Estimated by a model fitted to DFT

| Compound | Method | Remark | Work of separation [J m⁻²] |
|---|---|---|---|
| ferroelectric orthorhombic ZrO2(110) deposited on CaZnF4(112) | ML-r2SCAN+rVV10 | - | 1.4 |
| Pm-3m TmAu(110) on R-3c CaCO3(0001) | ML-r2SCAN+rVV10 | this method failed a lab check: work of separation | 1.04 |
| K3As(0001) deposited on ScAlN2(100) [wurtzite (11-20)] | ML-r2SCAN+rVV10 | - | 0.8 |
| Pd7Se4(110) deposited on IrGe4(0001) | ML-r2SCAN+rVV10 | - | 2.36 |